Estimated by a model fitted to DFT

1. wurtzite gallium nitride (#186), Cu–Ta complex (Cu(Ga)–Ta(Ga)): ML-predicted HSE complex binding energy for (Cu(Ga)-Ta(Ga))[+] from Cu(Ga)[−] + Ta(Ga)[2+] (isolated defects minus complex) 1.19 eV
2. hexagonal boron nitride, Fe–K complex (Fe(i)–K(i)): surrogate HSE complex binding energy for Fermi level in the middle of the gap (isolated defects minus complex) -0.19 eV
3. 3C-silicon carbide, F–vacancy complex (F(Si)–Va(Si)): ML-predicted HSE complex binding energy for (F(Si)-Va(Si))[−] from F(Si)[0] + Va(Si)[−] (isolated defects minus complex) 2 eV
4. monoclinic zirconia, Be–C complex (Be(Zr)–C(O)): ML-HSE complex binding energy for Fermi level at the host's own trapped hole's level (isolated defects minus complex) 2.1 eV